Estimates from a network trained on simulations for real and hypothetical materials.

With ML-r²SCAN+U+rVV10, we obtain for the (111) orthorhombic CuMgO3H3 surface (P212121, #19) a surface energy γ of 0.64 J m⁻².
With ML-DFT-r2SCAN, we obtain for the (110) tetragonal TeO2F2 surface (I41md, #109) a surface energy γ of 0.36 J m⁻².